Neural-network predictions (not first-principles results)

We ran ML-r2SCAN on Hf3Mg on amorphous Al2O3 (remark: a learned potential made the glass; this method failed a lab check) and found that its effective work function (EWF) is 3.46 eV.

When Nd2CuO4 [I4/mmm] is calculated with ML-r²SCAN+U+rVV10 (remark: 4f levels left out), the predicted VBM–CBM gap is 0.95 eV.

We ran ML-r2SCAN on the (0001) surface plane of Zr7Sc4Nb10N12 [#164] and found that its work function Φ is 4.17 eV.

When Fr13Eu2Be3Br20 [Pca21] is calculated with ML-r²SCAN+rVV10, the hole eff. mass is 48 mₑ.

When the InAlAs (In content 12.5%)–Si0.21875Ge0.75Sn0.03125 heterointerface on GaAs(110) is calculated with ML-HSE06 + SOC (remark: this method failed a lab check), the conduction band lineup (Si0.21875Ge0.75Sn0.03125 measured from In0.125Al0.875As) is -0.06 eV.

When monolayer tin monosulfide on a palladium(100) electrode is calculated with ML-r²SCAN+rVV10 with HSE06 band edges (remark: this method failed a lab check), the n-type Schottky barrier is 0.84 eV.

When Zr2Co2Ga [#127] is calculated with ML-r2SCAN, the ΔHf is -0.36 eV atom⁻¹.

When K7U2FeSi2Se12O2 [P-1] is calculated with ML-HSE06, the ε_inf is 4.43.

We ran an ML model of a dielectric-dependent hybrid + SOC on KNbO3/PbTiO3 on PbZr0.25Ti0.75O3(001) (remark: this method failed a lab check) and found that its conduction band lineup (PbTiO3 measured from KNbO3) is 0.50 eV.

When Mg2Te3O8 [#15] is calculated with ML-r2SCAN, the electron band mass is 1.96 mₑ.

We ran ML-GW (G0W0 from r²SCAN) on CsPF4 [#4] and found that its predicted VBM–CBM gap is 8.61 eV.

When the (102) surface plane of AgBe2AlTe4 [#82] is calculated with ML-r²SCAN+rVV10, the surface formation energy is 0.52 J/m2.

When the NbIr3/zinc oxide (0001) contact is calculated with ML-r²SCAN with HSE06 band edges (remark: this method failed a lab check), the n-type Schottky barrier is -0.32 eV.

When amorphous SiO2/HfO2 with an oxide layer of 75% Pa and 25% Zr is calculated with ML-r2SCAN (remark: a learned potential made the glass; this method failed a lab check; the HfO2 is largely crystalline), the Vth change is -0.163 V.

We ran ML-r²SCAN+U on the (10-2) surface plane of KCeP4O12 [#4] and found that its ionization energy is 5.29 eV.

When Rh3SeBr7 [#15] is calculated with ML-r²SCAN+rVV10, the electron band mass is 1.18 mₑ.

We ran ML-r²SCAN, quasi-harmonic to first order on scandium tellurate [#150] and found that its direction-averaged linear expansion coefficient αL(300 K) computed with the r2SCAN functional is 5.0 10⁻⁶/K.

We ran ML-r2SCAN on MgZn2Ga [#123] and found that its G is 21.1 GPa.

When the (20-1) surface plane of Y2BiAlS6 [#11] (from the bulk band edges) is calculated with ML-HSE06, the ionization energy is 6.70 eV.

When cubic germanium(110) deposited on orthorhombic germanium selenide (001) is calculated with ML-r²SCAN+rVV10 with HSE06 band edges, the valence band lineup (Ge measured from GeSe) is 0.55 eV.

When BaMnF6 [#166] is calculated with ML-r²SCAN+U, the G is 26.8 GPa.

We ran ML-r²SCAN+rVV10 with HSE06 band edges on Re(0001) on BaO(001) (rock salt structure) and found that its n-type Schottky barrier is 0.95 eV.

When CaY4BiSe4 [#38] is calculated with ML-r2SCAN, the bulk modulus B0 is 69 GPa.

When a dilute Ru solute in Cr [Pm-3n] is calculated with ML-r2SCAN, the enthalpy of dissolution of the solute from its elemental form is 0.43 eV.